Estimated by a model fitted to DFT

| Compound | Space group | System | Functional | Remark | Result |
|---|---|---|---|---|---|
| SiC | P63mc | mobile interstitial Ta in charge state -1, 4H | surrogate r2SCAN | - | activation energy for migration 2.28 eV |
| Hf0.5Zr0.5O2 in hafnia's polar orthorhombic form, with Hf and Zr in alternate (001) planes | - | Be on Zr's site next to Sc on Hf's site | ML-HSE06 | - | binding energy (positive if they attract) (Be_Zr(-2) + Sc_Hf(-1) → Be_Zr–Sc_Hf(-3)) -0.16 eV |
| antiferrodistortive strontium titanate | - | defect pair of Ta incorporated on the Sr sublattice and an interstitial vanadium atom | ML-predicted HSE06 | shallow levels aren't counted | (0/+1) level relative to the valence band maximum 3.35 eV |
| monoclinic HfO2 | - | nearest-neighbor pair of a Hf vacancy and In substituting for Hf | surrogate HSE06 | shallow levels aren't counted | 0/-1 thermodynamic level below the CBM 4.55 eV |
| litharge-type SnO | - | Pd(i)^0 | ML-estimated r2SCAN | - | activation energy for migration 0.72 eV |
| rhombohedral LaAlO3 | - | Ge(i) [+4] | ML-predicted HSE06 | - | migration enthalpy 2.16 eV |
| diamond cubic Si | - | nearest-neighbour configuration of substitutional P on the Si site and interstitial Fe | ML-estimated HSE06 | shallow levels aren't counted | distance of the +2/+1 level below the conduction band 0.86 eV |
| bulk hexagonal BN | - | interstitial Au with charge 0 | estimated r2SCAN | - | migration barrier 0.23 eV |